ML estimates

BiNbO$_4$ (010) (Pnna)/CuGaSe$_2$ (101) (I$\bar{4}$2d) interface by ML-r²SCAN+rVV10 with HSE06 band edges -> valence band discontinuity ΔE$_v$ (positive if higher in BiNbO$_4$) -1.71 eV
In$_2$Si$_2$O$_7$ (110) (C2/m)/Al$_2$O$_3$ (0001) (R$\bar{3}$c) interface by ML-r²SCAN+rVV10 with HSE06 band edges -> valence band discontinuity ΔE$_v$ (positive if higher in In$_2$Si$_2$O$_7$) -0.57 eV
R-3m KHoS2(10-14) on P63/mmc MoS2(0001) by ML-r²SCAN+rVV10 with HSE06 band edges (remark: 4f levels left out) -> valence band discontinuity ΔE$_v$ (positive if higher in KHoS$_2$) 0.16 eV
GeSb$_2$Te$_4$ (0001) (R$\bar{3}$m)/NdThBi (110) (F$\bar{4}$3m) interface by ML-r²SCAN+rVV10 with HSE06 band edges (remark: 4f levels left out) -> valence band discontinuity ΔE$_v$ (positive if higher in GeSb$_2$Te$_4$) 0.31 eV